Approximate values from a learned model for known or invented materials:

[ML-r2SCAN with HSE06 band edges] ScAg/Ge(110) interface (remark: this method failed a lab check): Schottky barrier to the conduction band = 0.5 eV
[ML-r2SCAN with HSE06 band edges] Sc2Sb on BAs(001) (remark: this method failed a lab check): Schottky barrier to the conduction band = 1.0 eV
[ML-r2SCAN with HSE06 band edges] NbSi₂/ZnO(000-1) interface (remark: this method failed a lab check): Schottky barrier to the conduction band = 0.0 eV
[ML-r2SCAN with HSE06 band edges] ScSn₂/Si(110) interface (remark: this method failed a lab check): Schottky barrier to the conduction band = 0.4 eV
[ML-r2SCAN with HSE06 band edges] ScIr/ZnO(10-10) interface (remark: this method failed a lab check): Schottky barrier to the conduction band = -0.2 eV
[ML-r2SCAN with HSE06 band edges] HfN/Si(111) interface, with segregated S (remark: this method failed a lab check): Schottky barrier to the conduction band = 0.5 eV
[ML-r2SCAN with HSE06 band edges] Au2Bi on 3C-SiC(001) (remark: this method failed a lab check): Schottky barrier to the conduction band = 0.4 eV
[ML-r2SCAN with HSE06 band edges] Be₅Au/AlN(0001) interface (remark: this method failed a lab check): Schottky barrier to the conduction band = 2.7 eV
[ML-r2SCAN with HSE06 band edges] TaPd₃/Si(111) interface, with segregated Te (remark: this method failed a lab check): Schottky barrier to the conduction band = 0.4 eV
[ML-r2SCAN with HSE06 band edges] YB₁₂/Si(100) interface, with segregated S (remark: this method failed a lab check): Schottky barrier to the conduction band = 0.3 eV
[ML-r2SCAN with HSE06 band edges] Ti₃Pd₅/4H-SiC(000-1) interface (remark: this method failed a lab check): Schottky barrier to the conduction band = 1.4 eV
[ML-r2SCAN with HSE06 band edges] CaGe on diamond(111) (remark: this method failed a lab check): Schottky barrier to the conduction band = 3.9 eV
[ML-r2SCAN with HSE06 band edges] LaPb₃/4H-SiC(0001) interface (remark: this method failed a lab check): Schottky barrier to the conduction band = 1.4 eV
[ML-r2SCAN with HSE06 band edges] ScRu/Si(111) interface, with segregated Sb (remark: this method failed a lab check): Schottky barrier to the conduction band = 0.3 eV
[ML-r2SCAN with HSE06 band edges] MoPt₂Si₃/ZnTe(110) interface (remark: this method failed a lab check): Schottky barrier to the conduction band = 1.3 eV
[ML-r2SCAN with HSE06 band edges] HfNi2Si2 on ZnO(0001) (remark: this method failed a lab check): Schottky barrier to the conduction band = -1.0 eV